Estimates, from a fitted model

# ML-estimated fundamental gap [eV]; ML-estimated formation enthalpy [eV/atom]
ordered Rb0.5Na1.5BFeO4 is 2.38 -2.1
BaRuS6Te is 1.39 -0.72
Rb2TiF2(SeO3)2 is 3.58 -2.1
H2NiS2 is 1.75 -0.33
cadmium bismuth selenide CdBi2Se4 is 0.63 -0.41
AuCl5O15Sr is 3.13 -0.41
NaO6P2Sb is 3.97 -2.2
potassium silver selenide KAgSe5 is 1.78 -0.34